# Machine-learning estimates for known or invented materials (not simulated directly)

At the ML-r2SCAN shifted to the HSE06 gap level, MgBeGa4Po8 in P1 shows a refractive index at a wavelength of 589 nm of 4.03.
According to ML-r2SCAN+U shifted to the HSE06 gap, Al2 Li1 Mo4 Na1 O16 in R3c has a refractive index at a wavelength of 589 nm of 1.93.
At the ML-r2SCAN shifted to the HSE06 gap level, Al2 S4 Ti1 in R3m shows a refractive index at a wavelength of 589 nm of 2.64.
According to ML-r2SCAN+rVV10 shifted to the HSE06 gap, AmOBr (americium(III) oxybromide) in P4/nmm has a refractive index at a wavelength of 589 nm of 2.21.
At the ML-r2SCAN shifted to the HSE06 gap level, Al1 I1 Mg2 N2 in I4₁32 shows a refractive index at a wavelength of 589 nm of 2.22.
According to ML-r2SCAN shifted to the HSE06 gap, Cl1 F7 S3 in Cmcm has a refractive index at a wavelength of 589 nm of 1.85.
At the ML-r2SCAN shifted to the HSE06 gap with spin–orbit coupling level, C2 F2 O6 Ra1 Sr2 in R3̄m shows a refractive index at a wavelength of 589 nm of 1.64.
At the ML-r2SCAN+rVV10 shifted to the HSE06 gap level, MgSe in Fm-3m shows a refractive index at a wavelength of 589 nm of 2.53.
According to ML-r2SCAN+rVV10 shifted to the HSE06 gap, C14H12N6S2 in P-1 has a refractive index at a wavelength of 589 nm of 2.00.
At the ML-r2SCAN+U shifted to the HSE06 gap level, Al1 B1 Li2 O5 V1 in R3m shows a refractive index at a wavelength of 589 nm of 1.83.
According to ML-r2SCAN+U+rVV10 shifted to the HSE06 gap, Br6 Cr1 Cs1 In1 Mn1 in P2₁ has a refractive index at a wavelength of 589 nm of 2.12.
According to ML-r2SCAN shifted to the HSE06 gap with spin–orbit coupling, Sc(NH3)2I3 in C2/m has a refractive index at a wavelength of 589 nm of 2.11.